Estimates, from a fitted model

# ML-estimated band gap [electron-volts]; ML-estimated heat conductivity [W/(m K)]; ML-estimated high-frequency relative permittivity
CsTb2S5Ag3, 2.30 0.61 6.0
potassium praseodymium mercury selenide (KPrHgSe3), 2.31 0.70 6.1
Na2Sb2Rh2W2O15, 1.97 2.63 5.1
EuAl2Se4, 2.78 1.47 4.89
gadolinium zirconium zinc oxide (Gd2ZrZnO6), 5.07 2.14 4.37
indium bismuth sulfide (In8.07Bi17.93S38), 1.30 0.81 10.7
cesium tin gallium iodide (Cs2Sn0.99Ga0.01I5.97), 1.26 0.435 4.59
Rb4Sb2Br9Cl, 2.46 0.316 3.72
thallium indium silver oxide (Tl2In3AgO6), 2.45 1.92 5.3
monoclinic AgCdAsSe3 (Cc), 1.52 0.404 8.3
Nb11Cu5O30, 1.79 2.33 6.3
Ge0.9Sn0.1S, 1.51 1.07 11.1
RbZn2I3Cl14, 2.65 0.56 3.41
iron manganese telluride (Fe0.05Mn0.95Te), 1.62 2.14 10.7
W2InLiBr4O16, 3.73 1.32 3.81
rhombohedral calcium cobalt sulfide (Ca3Co2S6) (R-3c), 1.17 1.72 6.2
In2Se2.1Te0.9, 1.56 1.06 6.1
cerium neodymium oxide (Ce2Nd2O7), 3.39 5.1 4.90
rhombohedral SrCs2SiS4 (R3c), 3.98 0.69 3.70
Al0.55Ga0.45CuTe2, 1.59 4.25 8.5
Cu1.26Cs0.8Zn1.02Sn0.57Si0.41Se4, 1.56 0.64 6.1
potassium holmium silver telluride (KHo2Ag3Te5), 1.25 0.63 8.5
monoclinic Ni2Rb2B12O21 (C2/c), 4.06 4.13 2.48
Nb2Te2O9, 3.26 1.84 4.99
Sb4Br1.2Cl0.8O5, 2.86 1.12 4.78
orthorhombic Ba2.4Ca0.6Ho2P4S16 (Pbcn), 3.26 0.91 4.95
Si0.85Ge0.15O2, 7.46 3.86 2.43
Sb4Ge0.5Si2.5O12, 4.38 2.54 3.66
copper gold sulfide (CuAuS4), 0.94 2.82 10.4
lutetium gadolinium nickel oxide (Lu0.5Gd0.5NiO2.968), 0.64 3.37 8.4
thulium magnesium scandium sulfide (TmMgScS4), 2.91 2.67 5.4
LuTe2PHg6O16, 2.90 1.08 4.18